# Learned estimates of DFT results for materials that may not exist

K3Na3Y3Sb5 (100) (space group Pa-3)
functional: ML-r2SCAN+rVV10
ionization energy: 3.03 eV

K20RhAs3S16F8 (space group Amm2)
functional: ML-HSEsol
formation energy: -1.55 eV per atom

Ti5C4N (space group Cmcm), V_Ti (q = 0), in the titanium-rich limit
functional: ML-DFT-r2SCAN
formation energy: 6.43 eV

MoS2 monolayer supported on TiS2
functional: ML-r2SCAN+rVV10 with HSE06 band edges
remark: this method failed a lab check
electron barrier: 1.61 eV